README: all listed values are machine-learned estimates of what the stated method would give and should not be cited as calculations or measurements. Some random noise has been added.

Property: binding energy (positive if they attract) (between neutral defects); system: Cl on Ge's site next to interstitial Mn in diamond-cubic Ge (Fd-3m); surrogate hybrid DFT (HSE06) value: 1.9 eV.
Question: For an extra O atom between lattice sites at the boundary between silicon(110) and a film of calcium (remark: an idealized interface), what is the best-site segregation energy (interface minus semiconductor interior) in surrogate DFT (r2SCAN)? Answer: -3.0 eV.
Evaluating the pairing energy (energy cost of separating the pair) for neutral defects for a defect pair of Sn at a substitutional site and As at a substitutional site in Si with surrogate hybrid DFT (HSE06) gives about 0.8 eV.
For rhodium(111) on β-gallia-type gallium oxide (010) with a sheet density of 1.4e15 Cr atoms per cm² trapped beneath the film (remark: not checked against measurements), the work of adhesion (energy per area to part the interface into relaxed surfaces, leaving the impurity where the energy is lower) at the surrogate DFT (r2SCAN) level of theory is 3.25 J/m².
